| Crystal | Space group | Theory | Mean ε2 over 800–2500 nm (interband only, no Drude term) |
|---|---|---|---|
| orthorhombic Au1 Mg3 Pt1 | No. 69 | ML-r²SCAN | 37.1 |
| tetragonal Al1 Pd8 Pt2 | No. 97 | ML-r²SCAN | 62.2 |
| monoclinic Ag4 Al1 Cu3 | No. 12 | ML-r²SCAN | 26.5 |
| tetragonal Ga1 Ni1 Te2 | No. 122 | ML-r2SCAN+rVV10 | 10.7 |
| SrI2AsGe | P4/nmm | ML-r²SCAN | 5.5 |
| PdS2 | P-3m1 | ML-r2SCAN+rVV10 | 29.1 |
| La5ScMg2 | I4/mmm | ML-r²SCAN | 51.3 |
| orthorhombic ordered Ta₁.₅Nb₀.₅AlZn₃Ge₂ | No. 44 | ML-r²SCAN | 22.8 |
| monoclinic Si1 Sr8 Zn2 | No. 12 | ML-r²SCAN | 27.5 |
| tetragonal Au3 Pd1 Rh1 Ti6 Y1 | No. 99 | ML-r²SCAN | 42.5 |
| hexagonal Pd2 Pt1 Rh3 Sc3 | No. 189 | ML-r²SCAN | 38.1 |
| CaGd2HfAs4 | P2/m | ML-r2SCAN+rVV10 | 9.1 |